1. In2PtSr3Ba3 (P-62m): ML-r²SCAN atomization energy per atom 2.9 eV atom⁻¹
2. Ti5VAl4 (P4/mmm): ML-r²SCAN atomization energy per atom 4.6 eV atom⁻¹
3. BaPt2Si4 (I4/mmm): ML-r²SCAN atomization energy per atom 5.1 eV atom⁻¹
4. As3SbS6 (Pmc21): ML-r²SCAN+rVV10 atomization energy per atom 3.2 eV atom⁻¹